A fitted model's guesses (not calculations)

ML-r²SCAN with HSE06's shift run on amorphous Si94Ta6 oxynitride with 10% N (remark: a learned potential made the glass; this method failed a lab check) finished: estimated Tauc gap = 5.13 eV
ML-r²SCAN with HSE06's shift run on amorphous aluminum tin oxynitride (Sn/(Al+Sn) = 0.14, N/(N+O) = 0.19) (remark: a learned potential made the glass; this method failed a lab check) finished: estimated Tauc gap = 3.76 eV